| Formula | Space group | Method | B_0 [GPa] |
|---|---|---|---|
| Na3Be7Si7P15 | P1, no. 1 | ML-r2SCAN | 77 |